Estimates for ideal, clean interfaces

Within ML-r²SCAN+rVV10, a film of body-centered cubic Li (100) on cubic YP (100) is found to have a work of separation W_sep of 0.94 J/m². Within ML-r²SCAN+rVV10, Cmcm ZrSi2(001) on Pm-3m HoRh(100) is found to have a work of separation W_sep of 4.13 J/m². a film of hexagonal WC (101̄0) on orthorhombic Pb₃O₄ (100) was studied in ML-r²SCAN+rVV10 (remark: this method failed a lab check: work of separation), where its work of separation W_sep equals 1.58 J/m². Cmcm NiB(110) on I4/mmm Sr2TiO4(001) was studied in ML-r²SCAN+rVV10 (remark: this method failed a lab check: work of separation), where its work of separation W_sep equals 1.66 J/m².